Surrogate-model predictions

With ML-estimated r2SCAN+rVV10, we obtain for the P6₃/mmc Zr₂InN(0001)/Pm-3m Ni₃Ge(110) interface a work of separation of 4.81 J/m².
With ML-estimated r2SCAN+rVV10, we obtain for Pm-3m Na3OCl(110) on I41/a ZrGeO4(112) a work of separation of 0.77 J/m².
Calculations on P4/mmm TiAlN2(001) [rock salt (100)] on Cmcm CaTi2O4(010) with ML-estimated r2SCAN+rVV10 yield a work of separation of 2.48 J/m².
With ML-estimated r2SCAN+rVV10, we obtain for the P2₁2₁2 Pd₇Se₄(100)/P4/mmm MnPd(101) interface a work of separation of 2.75 J/m².
Calculations on the P6₃/mmc RhTe(10-11)/C2/c GdNbO₄(010) interface with ML-estimated r2SCAN+rVV10 (remark: this method failed a lab check: work of separation) yield a work of separation of 0.57 J/m².
With ML-estimated r2SCAN+rVV10, we obtain for P63/mmc AuSn(10-11) on Pmn21 AgCd2GaS4(110) (remark: this method failed a lab check: work of separation) a work of separation of 0.73 J/m².
With ML-estimated r2SCAN+rVV10, we obtain for the P-3m1 PtSe₂(0001)/F-43m GaN(100) interface (remark: this method failed a lab check: work of separation) a work of separation of 1.24 J/m².
With ML-estimated r2SCAN+rVV10, we obtain for P63/mmc Be(10-10) on P42/mnm MgF2(100) (remark: this method failed a lab check: work of separation) a work of separation of 0.58 J/m².